All results below come from a machine-learned surrogate that estimates what the named method would give; none is a calculation or measurement. Some random noise has been added.

For a system consisting of an extra Ru atom between lattice sites paired with substitutional P on the Zr site at nearest-neighbour distance in zircon, ZrSiO4, the estimated HSE06 pair dissociation energy (energy needed to split the neutral pair into isolated neutral defects) is 4.4 eV.
Note that the estimated r2SCAN segregation energy (dopant energy at the best interface site minus that inside the semiconductor) for Se substituting for Si at the interface that SiGe(110) forms with Ti2Pd3 (remark: an idealized interface) is -2.5 eV.
Estimated r2SCAN solute segregation energy (energy with the dopant at its preferred interface site less that with it in the semiconductor) for a single Cl interstitial at the boundary between Si(111) and a film of Rh2Si (remark: an idealized interface): -2.4 eV.
Estimated r2SCAN best-site segregation energy (interface minus semiconductor interior) for a single Nb interstitial where LaGe (relaxed from COD 7222537) meets Si(111) (remark: an idealized interface): -1.4 eV.
Estimated r2SCAN puts the relaxed separation energy per unit area for Os(0001) deposited over N impurities at 9.5e14 cm⁻² on Nb2O5(110) (B-type pentoxide structure) (remark: not checked against measurements) at 0.3 J/m².
The value we adopt for the estimated r2SCAN+rVV10 work of separation (relaxed, with the impurity staying on whichever surface gives the lower energy) of an overlayer of Tl(0001) on rock salt-type TaC(001) with N at a dose of 3.0e14 cm^-2 at the buried interface (remark: this method has passed no lab check, and failed one on pairs that react) is about 1.0 J/m2.
In this work, the neutral-pair binding energy (positive when the pair is more stable than its separate neutral parts) for a defect pair in quartz-type GeO2 with one F atom in place of a host O atom next to Se substituting for O at the estimated HSE06 level is -0.1 eV.
